{"formula": "Cs2Sc2UTe6", "sg": "Pbcn", "xc": "ML-r2SCAN+rVV10", "electron effective mass [m₀]": 6}
{"formula": "KY5Be2N3F11", "sg": "C2", "xc": "ML-DFT (r2SCAN)", "electron effective mass [m₀]": 1.2}
{"formula": "Cs3Y3NpS8", "sg": "R-3m", "xc": "ML-r2SCAN+rVV10", "electron effective mass [m₀]": 3}
{"formula": "MgCdH2F8", "sg": "P1", "xc": "ML-r2SCAN+rVV10", "electron effective mass [m₀]": 6}
{"formula": "Sr3VO5", "sg": "P4/nbm", "xc": "ML-r2SCAN+U", "electron effective mass [m₀]": 6}
{"formula": "Rb2Li4WO6", "sg": "C2/c", "xc": "ML-r2SCAN+rVV10", "electron effective mass [m₀]": 4}
{"formula": "K3Ir2Br9", "sg": "P63/mmc", "xc": "ML-r2SCAN+U+rVV10", "electron effective mass [m₀]": 1.2}
{"formula": "Sr2OBr2", "sg": "Ibam", "xc": "ML-r2SCAN, without spin-orbit coupling, over all directions", "electron effective mass [m₀]": 0.4}
{"formula": "C32H32Ta2O2", "sg": "P-1", "xc": "ML-r2SCAN+rVV10", "electron effective mass [m₀]": 8}
{"formula": "La24Al7RhO48", "sg": "Cm", "xc": "ML-DFT (r2SCAN)", "electron effective mass [m₀]": 16}
{"formula": "C28H30Br4O2S2", "sg": "P-1", "xc": "ML-r2SCAN+rVV10", "electron effective mass [m₀]": 5}
{"formula": "PN4H8I", "sg": "P4/nbm", "xc": "ML-r2SCAN+rVV10", "electron effective mass [m₀]": 0.5}
{"formula": "Sr2GeSe2S2", "sg": "P2_1/m", "xc": "ML-r2SCAN+rVV10", "electron effective mass [m₀]": 0.6}
{"formula": "magnesium scandium sulfide", "sg": "Cmcm", "xc": "ML-DFT (r2SCAN)", "electron effective mass [m₀]": 0.7}
{"formula": "Mg14FeRhO16", "sg": "Pmmm", "xc": "ML-r2SCAN+U", "electron effective mass [m₀]": 5}
{"formula": "Tl2SBr2Cl4", "sg": "I4/m", "xc": "ML-r2SCAN+rVV10", "electron effective mass [m₀]": 0.6}